Estimated by a model fitted to DFT

According to surrogate r2SCAN+rVV10, yttrium dodecaboride (110) (Fm-3m) deposited on niobium gallium carbide (0001) (P63/mmc) has an ideal work of separation of 5.1 J/m2.
According to surrogate r2SCAN+rVV10, lithium bromide (110) (Fm-3m) deposited on BaB2Se6(001) (Cmce) has an ideal work of separation of 0.26 J/m2.
According to surrogate r2SCAN+rVV10, barium bismuthate (10-1) (C2/m) deposited on lanthanum yttrium oxide (100) (Pnma) has an ideal work of separation of 1.69 J/m2.
At the surrogate r2SCAN+rVV10 level, dicobalt boride (101) (I4/mcm) deposited on YGe3(010) (Cmcm) shows an ideal work of separation of 3.66 J/m2.
According to surrogate r2SCAN+rVV10, tungsten carbide (11-20) (P-6m2) deposited on nickel carbide (01-12) (R-3c) has an ideal work of separation of 4.57 J/m2.
At the surrogate r2SCAN+rVV10 level, P63/mmc Ti2InN(0001) on Pnma NaMgF3(001) (remark: this method failed a lab check: work of separation) shows an ideal work of separation of 1.01 J/m2.
At the surrogate r2SCAN+rVV10 level, NdGa2(10-11) (P6/mmm) deposited on tantalum iridium telluride (001) (Pmn21) shows an ideal work of separation of 0.9 J/m2.
At the surrogate r2SCAN+rVV10 level, CaMg2Bi2(0001) (P-3m1) deposited on beryllium telluride (110) (F-43m) shows an ideal work of separation of 0.47 J/m2.